Compound  Symmetry  Case  Functional  Remark  Result
Ti₂ZnCo₅Si₆  Cmc2₁, orthorhombic  -  ML-DFT-r2SCAN  -  free-carrier plasma frequency 2.07 eV
Y₈In₃Au₄S  R-3m, rhombohedral  -  ML-r2SCAN+rVV10  -  bulk modulus B 76 GPa
BaSr₂RhIn  Cc, monoclinic  -  ML-DFT-r2SCAN  -  predicted E_g 0.00 eV
Tl₂Te₃ homobilayer  -  -  ML-r2SCAN+rVV10  this method failed a lab check  interlayer separation energy 0.370 J m⁻²
amorphous Hf0.8Pr0.2O1.9 on 3C-SiC  -  -  ML-r2SCAN with hybrid band edges  a learned potential made the glass; this method failed a lab check; 4f levels left out  conduction band offset (CBO, the insulator minus the semiconductor) 2.62 eV
SrNi₅  P6/mmm, hexagonal  -  ML-DFT-r2SCAN  -  free-carrier plasma frequency 4.15 eV
Ti₁₆GaGe₃C₈(0001) slab  P6₃/mmc, hexagonal  -  ML-DFT-r2SCAN  -  specific surface energy 2.08 J m⁻²
Hf₅Ta₅In₄Ge₃C₃  P4/mmm, tetragonal  -  ML-DFT-PBEsol  -  electrical resistivity at 300 K 39.6 μΩ cm
Ag₂PSe₃(001) slab  C2/m, monoclinic  -  ML-DFT-r2SCAN  -  valence band maximum below the vacuum level 5.38 eV
monolayer WSi2N4 on HfN(100)  -  -  ML-r2SCAN+rVV10  -  ideal work of separation (unrelaxed) 0.70 J m⁻²
hexagonal PbI₂ (0001) [4H polytype]/cubic Si (111) stack  -  -  ML-r2SCAN+rVV10 with HSE06 band edges  -  valence band offset ΔE_v (positive if lower in the substrate) -1.52 eV
Pb(PO3)2  Pa-3  interstitial O  ML-r2SCAN with HSE06 band edges  further charges may be stable  (+1/0) defect level above the top of the valence band 1.29 eV
YAg5Te4  Immm  -  ML-r2SCAN+rVV10  -  hole effective mass 0.299 mₑ
Zr₃Os(201) slab  Cmme, orthorhombic  -  ML-DFT-r2SCAN  -  specific surface energy 1.80 J m⁻²
Sr2YScO6  P21/c  -  ML-DFT-r2SCAN  -  average electron effective mass 1.97 mₑ
gallium-antimony-tellurium-sulfur glass (11 at.% Ga, 11 at.% Sb, 42 at.% Te and 36 at.% S)  -  -  ML-r2SCAN+D3  a learned potential made the glass  predicted electronic band gap ignoring tail states 1.03 eV
RbGdZrO4  P-421m  -  ML-DFT-r2SCAN  -  modulus of rigidity 42.0 GPa
SiGe (001) with a Hf₂Cu overlayer  -  -  ML-r2SCAN with HSE06 band edges  this method failed a lab check  Schottky barrier to the conduction band 0.48 eV
a-Al₂O₃/GaV interface, interfacial oxygen 7 nm⁻²  -  -  ML-DFT-r2SCAN  a learned potential made the glass; this method failed a lab check  gate electrode EWF 4.92 eV
cubic Fe₃Al (110)/monoclinic Lu₂WO₆ (001), fit 4  -  -  ML-r2SCAN+rVV10  this method failed a lab check  work of interfacial separation 1.90 J m⁻²
Al₀.₀₆₂₅Ga₀.₉₃₇₅As₀.₄₃₇₅Sb₀.₅₆₂₅/In₀.₅Ga₀.₅As₀.₈₇₅Sb₀.₁₂₅ heterojunction, pseudomorphic on InAs(001)  -  -  ML-HSE06+SOC  this method failed a lab check  conduction band offset ΔE_c (positive if lower in the first layer) -0.44 eV
In0.625Ga0.375P/Zn0.5625Mg0.4375Te on GaAs(001)  -  -  ML-HSE06+SOC  this method failed a lab check  valence band offset ΔE_v (positive if lower in the second layer) -0.52 eV
a-ZrO₂/Ag₃Tl interface  -  -  ML-DFT-r2SCAN  a learned potential made the glass; this method failed a lab check  gate electrode EWF 4.03 eV
AlPtO7  Pccm  O and Al on each other's sites, charge: 0  ML-DFT-r2SCAN  -  close anti-site pair energy 4.55 eV
RbMnKCl₆  P312, trigonal  -  ML-r2SCAN+U+rVV10  -  predicted E_g 1.42 eV
ordered MgGeAs₁.₅P₀.₅  C2, monoclinic  -  ML-r2SCANh  -  ε(0) 11.0
ZrRu2 on BP(110)  -  -  ML-DFT-r2SCAN  -  interfacial energy 0.91 J m⁻²
Li₄ZrRuO₆  I-4, tetragonal  at 300 kelvin  ML-DFT-r2SCAN  -  κ_lat without phonon-isotope scattering 4.3 W/mK
emplectite BiCuS₂  -  Cu vacancy defect (v_Cu)  ML-r2SCAN+rVV10 with HSE06 band edges  further charges may be stable  (0/-1) defect level above the top of the valence band 0.00 eV
TlCu₂NbS₄  Ama2, orthorhombic  -  ML-DFT-r2SCAN  -  high-frequency relative permittivity 6.26
Co(0001) on LiGaO2(010) (β-NaFeO2 structure)  -  -  ML-r2SCAN+rVV10 with HSE06 band edges  -  Schottky barrier to the conduction band 1.53 eV
Ba₂CuIrO₆(301) slab  I4/mmm, tetragonal  -  ML-DFT-r2SCAN  -  specific surface energy 0.85 J m⁻²